# Approximate values from a learned model for materials that may not exist (not simulated directly)

CaMn2F6 (P-3m1) by ML-HSE06 => predicted band-gap energy 5.35 eV